Estimates, from a fitted model

# ML-estimated lattice thermal conductivity [W/(m K)]; ML-estimated enthalpy of formation from the elements [eV per atom]; ML-estimated Young's modulus [GPa]; ML-estimated thermal conductivity [W/(m K)]
Eu2ZnN2 (space group Cmc21): 2.5, -0.97, 117, 2.87
Tb0.0445La0.8455Bi12.02Rh4: 0.9, -0.27, 69, 3.33
CuBeAs: 4.5, -0.16, 104, 6.9
ScZn3Te5: 2.0, -0.76, 49.6, 1.71
Co0.432Pd0.6Nb3S6: 5.3, -1.13, 118, 2.46
Co19.26Sn3.74B6: 5.3, -0.17, 220, 16.9
Mg3Nd2K9P7: 1.3, -0.82, 38.4, 1.19
CoBi2Te4: 1.0, -0.19, 44.5, 1.28
TlSe2: 0.60, -0.20, 27.9, 0.61
Li5SiMo2As7: 2.6, -0.46, 68, 2.50
In2Ca5P6: 2.3, -1.05, 83, 2.12
ZrCo0.96Ir0.04Sb: 12, -0.80, 203, 14.9
ZnSnNi2Sb2: 2.8, -0.29, 109, 37.1
OsSb0.6Si1.4Te: 6.8, -0.23, 133, 5.4
GeTe3Mo: 2.4, -0.25, 52, 1.94
Dy0.091Ce0.819Fe4Sb11.97: 1.4, -0.22, 139, 1.81
SnSeO (space group P-3m1, No. 164): 5.4, -1.07, 73, 5.7
Cu0.01Bi1.9Y0.1Te2S: 0.74, -0.29, 47.4, 0.69
RuBi2Te: 1.4, -0.17, 64, 2.72
ScGeTe3: 1.8, -0.75, 43.2, 1.54
Pb0.99V0.01Se: 1.7, -0.50, 67, 1.68
NbInFe2: 11, -0.09, 227, 14.1
Ta0.81Co0.9Ru0.1Sb: 2.4, -0.29, 181, 2.83
GaGeTe3: 1.4, -0.27, 41.0, 1.04
BiIr2Sb: 3.8, -0.17, 159, 24.2
B2CoOs4P: 6.5, -0.21, 302, 12.0
AlNaS3Sr: 1.8, -1.80, 53, 1.57
Ta0.81Co0.9Zn0.1Sb: 3.2, -0.32, 193, 4.46
Mg2CaO2: 8, -2.43, 136, 29.7
SiAsSe3: 1.7, -0.35, 30.3, 1.65
AgCdAs: 0.8, -0.08, 65, 1.19
Gd5Si2Sb2: 2.1, -1.04, 92, 1.79